Properties predicted by machine learning

InAl2N3 [Cc, no. 9] by ML-DFT-HSE06 -> electronic contribution to the dielectric constant 4.85